{"formula": "glassy Ba0.56Ta0.21Al0.12Lu0.11O1.43", "xc": "ML-r2SCAN+rVV10", "remark": "a learned potential made the glass", "mass per unit volume [g/cm³]": 6.10}
{"formula": "glassy Sn0.44Te0.3Zn0.2Si0.06O1.8", "xc": "ML-r2SCAN+rVV10", "remark": "a learned potential made the glass", "mass per unit volume [g/cm³]": 5.78}
{"formula": "glassy Si0.47Ca0.3Pb0.23O1.47", "xc": "ML-r2SCAN+rVV10", "remark": "a learned potential made the glass", "mass per unit volume [g/cm³]": 4.26}
{"formula": "amorphous Fe74Co19P7", "xc": "ML-r2SCAN meta-GGA", "remark": "a learned potential made the glass", "mass per unit volume [g/cm³]": 7.66}
{"formula": "glassy Ge0.42Te0.17Se0.41", "xc": "ML-r2SCAN+rVV10", "remark": "a learned potential made the glass", "mass per unit volume [g/cm³]": 4.81}
{"formula": "amorphous Zr55Al15Au21Cu9", "xc": "ML-r2SCAN meta-GGA", "remark": "a learned potential made the glass", "mass per unit volume [g/cm³]": 8.51}
{"formula": "glassy In0.38Zr0.22Te0.4", "xc": "ML-r2SCAN+rVV10", "remark": "a learned potential made the glass", "mass per unit volume [g/cm³]": 6.25}
{"formula": "glassy Hf0.86Ta0.09Si0.05O2.045", "xc": "ML-r2SCAN+rVV10", "remark": "a learned potential made the glass", "mass per unit volume [g/cm³]": 9.04}